Calculated results with some random noise added

compound; symmetry; system; theory; remark; result
alpha-quartz SiO2; P3_221; Hf–F defect pair (HfSi–FO); approximate HSE06; the host may rearrange around F_O(0); E_bind (energy released on pairing) for neutral defects 0.78 eV
diamond cubic Si; -; Na–Ga defect pair (Na_i–Ga_Si); approximate HSE06; -; E_bind (energy released on pairing) for E_F = E_v + E_g/2 0.22 eV
m-HfO2; -; Zr–In defect pair (ZrHf–InHf); approximate HSE06; the host may rearrange around In_Hf(+1); E_bind (energy released on pairing) for (In_Hf-Zr_Hf)^+ from In_Hf^+ + Zr_Hf^0 0.24 eV